# ML estimates for possibly hypothetical materials (not calculations)

Formula; Symmetry; Functional; Density of states at the Fermi energy [per eV per atom]
Y2SbAs; Cmcm; ML-r²SCAN+rVV10; 0.124
Yb2IrFe2; C2/m; ML-DFT-r2SCAN; 1.21